Neural-network predictions (not first-principles results).

compound  symmetry  method  distance to the next valence band of its spin [eV]
hexagonal Cu₃Ta₇O₁₉  P6₃  ML-r2SCAN  0.00
Rb2TlRuCl8  P-1  ML-r2SCAN+U+rVV10  0.16
monoclinic PuYBr₅  P2₁/m  ML-r2SCAN+rVV10  0.01
rhombohedral MnZn₃V₂(PO₄)₆  R3  ML-r2SCAN+U  0.05